Approximate values from a learned model for known or invented materials.

Task: estimate the ML-r2SCAN+rVV10 result for the magnesium silicon nitride (100)/molybdenum(110) interface (remark: this method failed a lab check).
Answer: W_sep 2.71 J m⁻²

Task: estimate the ML-r2SCAN+rVV10 result for the titanium nitride (110)/palladium(111) interface (remark: this method failed a lab check).
Answer: W_sep 3.60 J m⁻²

Task: estimate the ML-r2SCAN+rVV10 result for the α-silicon nitride-type silicon nitride (0001)/zirconium(0001) interface (remark: this method failed a lab check).
Answer: W_sep 3.57 J m⁻²

Task: estimate the ML-r2SCAN+rVV10 result for the lanthanum hexaboride (111)/CuAu(101) interface (remark: this method failed a lab check).
Answer: W_sep 1.77 J m⁻²

Task: estimate the ML-r2SCAN+rVV10 result for the barium sulfate (001)/cobalt aluminide (110) interface (remark: this method failed a lab check).
Answer: W_sep 0.45 J m⁻²

Task: estimate the ML-r2SCAN+rVV10 result for the PtCoO2(11−20)/barium(110) interface (remark: this method failed a lab check).
Answer: W_sep 2.85 J m⁻²

Task: estimate the ML-r2SCAN+rVV10 result for the Al2SiO5(001)/silver(001) interface (remark: this method failed a lab check).
Answer: W_sep 0.72 J m⁻²

Task: estimate the ML-r2SCAN+rVV10 result for Rh(001) on N-ended TaN(0001) (tungsten carbide structure) (remark: this method failed a lab check).
Answer: W_sep 4.02 J m⁻²

Task: estimate the ML-r2SCAN+rVV10 result for the rock salt-type tantalum nitride (001)/cadmium(0001) interface (remark: this method failed a lab check).
Answer: W_sep 1.36 J m⁻²

Q: What does ML-r2SCAN+rVV10 give for the tantalum carbide (001)/chromium(110) interface (remark: this method failed a lab check)?
A: The W_sep is 3.22 J m⁻².

Task: estimate the ML-r2SCAN+rVV10 result for the potassium chloride (110)/lithium(110) interface (remark: this method failed a lab check).
Answer: W_sep 0.35 J m⁻²

Q: What does ML-r2SCAN+rVV10 give for Ta(110) on W-ended W2B(001) (CuAl2 structure) (remark: this method failed a lab check)?
A: The W_sep is 5.77 J m⁻².

Task: estimate the ML-r2SCAN+rVV10 result for Pb(111) on Ta2C(01−11) (anti-CdI2 structure) (remark: this method failed a lab check).
Answer: W_sep 1.80 J m⁻²

Task: estimate the ML-r2SCAN+rVV10 result for the polar orthorhombic hafnia-type zirconia(210)/CuZn(110) interface (remark: this method failed a lab check).
Answer: W_sep 1.03 J m⁻²

Task: estimate the ML-r2SCAN+rVV10 result for Ba(110) on Ti-ended Ti2GaC(0001) (211 MAX structure) (remark: this method failed a lab check).
Answer: W_sep 1.89 J m⁻²

Task: estimate the ML-r2SCAN+rVV10 result for the Ti-terminated Ti2SC(0001)/antimony(0001) interface (remark: this method failed a lab check).
Answer: W_sep 2.19 J m⁻²

Q: What does ML-r2SCAN+rVV10 give for the rutile-type germanium dioxide (110)/lithium(110) interface (remark: this method failed a lab check)?
A: The W_sep is 2.65 J m⁻².

Task: estimate the ML-r2SCAN+rVV10 result for the aluminum fluoride (11−20)/indium(101) interface (remark: this method failed a lab check).
Answer: W_sep 0.21 J m⁻²

Q: What does ML-r2SCAN+rVV10 give for the rhodium silicide (110)/lead(111) interface (remark: this method failed a lab check)?
A: The W_sep is 1.35 J m⁻².

Q: What does ML-r2SCAN+rVV10 give for the tungsten disilicide (110)/titanium aluminide (101) interface (remark: this method failed a lab check)?
A: The W_sep is 3.94 J m⁻².

Q: What does ML-r2SCAN+rVV10 give for the barium oxide (001)/lead(111) interface (remark: this method failed a lab check)?
A: The W_sep is 0.53 J m⁻².

Q: What does ML-r2SCAN+rVV10 give for Pb(111) on Sr-ended SrZrO3(101) (orthorhombic perovskite structure) (remark: this method failed a lab check)?
A: The W_sep is 0.56 J m⁻².

Task: estimate the ML-r2SCAN+rVV10 result for the corundum-type alumina(11−20)/cadmium(0001) interface (remark: this method failed a lab check).
Answer: W_sep 0.55 J m⁻²

Q: What does ML-r2SCAN+rVV10 give for the lithium metasilicate (100)/scandium trialuminide (111) interface (remark: this method failed a lab check)?
A: The W_sep is 0.51 J m⁻².

Task: estimate the ML-r2SCAN+rVV10 result for the dimolybdenum carbide (111)/palladium(111) interface (remark: this method failed a lab check).
Answer: W_sep 3.87 J m⁻²

Q: What does ML-r2SCAN+rVV10 give for Pt(001) on Ti-ended Ti5Si3(0001) (Mn5Si3 structure) (remark: this method failed a lab check)?
A: The W_sep is 5.41 J m⁻².

Q: What does ML-r2SCAN+rVV10 give for the TaN-terminated ditantalum nitride (10−11)/yttrium(0001) interface (remark: this method failed a lab check)?
A: The W_sep is 3.07 J m⁻².

Q: What does ML-r2SCAN+rVV10 give for Ni(111) on B-ended ReB2(0001) (rhenium diboride structure) (remark: this method failed a lab check)?
A: The W_sep is 3.79 J m⁻².

Q: What does ML-r2SCAN+rVV10 give for the calcium tungstate (112)/osmium(0001) interface (remark: this method failed a lab check)?
A: The W_sep is 0.91 J m⁻².

Q: What does ML-r2SCAN+rVV10 give for the hafnium disilicide (101)/nickel(001) interface (remark: this method failed a lab check)?
A: The W_sep is 4.29 J m⁻².

Task: estimate the ML-r2SCAN+rVV10 result for the α-cristobalite-type silica(001)/sodium(110) interface (remark: this method failed a lab check).
Answer: W_sep 1.71 J m⁻²

Task: estimate the ML-r2SCAN+rVV10 result for the corundum-type alumina(11−20)/ruthenium aluminide (110) interface (remark: this method failed a lab check).
Answer: W_sep 1.59 J m⁻²